A fitted model's guesses (not simulated directly):

When S$_{83}$Ga$_{13}$Sb$_{4}$ glass is calculated with ML-r2SCAN+rVV10 (remark: a learned potential made the glass), the formation energy per atom (E$_{form}$) is -0.15 eV per atom.